At the ML-r²SCAN+rVV10 with HSE06 band edges level, tungsten(110)/tantalum pentoxide (111) (B-type pentoxide structure) shows an n-SBH of 0.9 eV. At the ML-r²SCAN+rVV10 with HSE06 band edges level, yttrium(0001)/magnesium tungstate (010) (wolframite structure) shows an n-SBH of 0.5 eV. At the ML-r²SCAN+rVV10 with HSE06 band edges level, iron(110)/lithium tantalate (11−20) (lithium niobate structure) shows an n-SBH of 1.3 eV. According to ML-r²SCAN+rVV10 with HSE06 band edges, tin(100)/magnesium fluoride (110) (rutile structure) has an n-SBH of 2.6 eV. At the ML-r²SCAN+rVV10 with HSE06 band edges level, ruthenium aluminide (110)/lithium fluoride (110) (rock salt structure) shows an n-SBH of 5.7 eV. At the ML-r²SCAN+rVV10 with HSE06 band edges level, palladium(111)/magnesium fluoride (101) (rutile structure) shows an n-SBH of 3.9 eV. At the ML-r²SCAN+rVV10 with HSE06 band edges level, bismuth(0001)/lanthanum aluminate (10−10) (rhombohedral perovskite structure) shows an n-SBH of 2.0 eV. At the ML-r²SCAN+rVV10 with HSE06 band edges level, Sn(100) on MgTiO3(10−14) (ilmenite structure) shows an n-SBH of 1.0 eV. At the ML-r²SCAN+rVV10 with HSE06 band edges level, titanium nitride (001)/barium oxide (110) (rock salt structure) shows an n-SBH of -0.1 eV. At the ML-r²SCAN+rVV10 with HSE06 band edges level, barium(110)/magnesium silicon nitride (100) (β-NaFeO2 structure) shows an n-SBH of 2.6 eV. According to ML-r²SCAN+rVV10 with HSE06 band edges, K(110) on BN(0001) (layered boron nitride structure) has an n-SBH of 1.1 eV. At the ML-r²SCAN+rVV10 with HSE06 band edges level, platinum(001)/potassium bromide (001) (rock salt structure) shows an n-SBH of 2.7 eV.